Learned estimates of DFT results for materials that may not exist.

YCoGe (space group Pnma), (100) surface by ML-r2SCAN -> surface energy 1.6 J/m²
lead sulfide (110) [Fm-3m]/barium magnesium tungstate (100) [Fm-3m] by ML-r2SCAN+rVV10 with HSE06 band edges -> valence offset (film less substrate) 2.7 eV
a-As–Te–Se (41 at.% As, 10 at.% Te and 49 at.% Se) by ML-r2SCAN+rVV10 (remark: a learned potential made the glass) -> density 4.6 g/cm³
AgIn4Li3Se2S6 (space group C2, No. 5) by ML-GW (G0W0@r2SCAN) -> predicted band gap 2.5 eV
a-Ga–Sb–Te (11 at.% Ga, 26 at.% Sb and 63 at.% Te) by ML-r2SCAN with HSE06's shift (remark: a learned potential made the glass; this method failed a lab check) -> predicted Tauc gap 0.7 eV
junction between GaAsP (P content 62.5%) and InAlP (In content 50%), coherently strained to (001)-oriented GaAs by ML-HSE06 + spin-orbit coupling (remark: this method failed a lab check) -> hole barrier from the first layer into the second 0.6 eV
amorphous Al70Hf16Ti14 oxide by ML-r2SCAN+rVV10 (remark: a learned potential made the glass) -> Young's modulus 156 GPa
U2Sr4O (space group I4/mmm, No. 139), interstitial Sr (Sr_i) diffusion, ion charge: 2, path: the easiest by ML-r2SCAN+rVV10 on a learned potential's paths -> migration barrier 0.2 eV
MoFe (space group R-3m), (10-11) surface by ML-RPBE -> adsorption energy of C by RPBE 1.1 eV
CuY2Lu(11-26) surface (space group R-3m, No. 166) by ML-r2SCAN -> surface energy 1.1 J/m²
OsTaSb (space group F-43m, No. 216) by ML-r2SCAN+rVV10 -> mean lattice thermal conductivity with one isotope of each element at 300 K by the Boltzmann equation in r2SCAN 30 W/(m K)
ZnHgS2 (space group P-4m2, No. 115), point defect S_Zn, in the growth regime where the defect forms most readily by ML-r2SCAN with HSE06 band edges (remark: further charges may be stable) -> formation energy with Fermi level in mid gap 1.8 eV